{"formula": "rhombohedral Ga1 Ni1 Zr1 (0001) surface", "sg": "R-3", "xc": "ML-DFT (r2SCAN)", "E_surf [J/m²]": 1.92}
{"formula": "K2MgSiTe4", "sg": "I-42m", "case": "(001) surface", "xc": "ML-r2SCAN+rVV10", "E_surf [J/m²]": 0.38}
{"formula": "cubic Al2 Lu6 O1 (311) surface", "sg": "Fm-3m", "xc": "ML-DFT (r2SCAN)", "E_surf [J/m²]": 1.31}
{"formula": "cubic Ca1 Ir1 O6 Pt1 Sr1 (111) surface", "sg": "F-43m", "xc": "ML-DFT (r2SCAN)", "E_surf [J/m²]": 1.36}